A dilute Ga solute in Pt [Im-3m] was studied in ML-DFT-r2SCAN, where its ΔH_sol (elemental solute reference) equals -1.88 eV.
The dilute limit of Zr doping in Nb [P63/mmc] was studied in ML-DFT-r2SCAN, where its ΔH_sol (elemental solute reference) equals 0.29 eV.
Within ML-DFT-r2SCAN, the dilute limit of Cu doping in Ti [P63/mmc] is found to have a ΔH_sol (elemental solute reference) of 0.38 eV.
The dilute limit of Ge doping in C [P63/mmc] was studied in ML-r2SCAN+rVV10, where its ΔH_sol (elemental solute reference) equals 6.00 eV.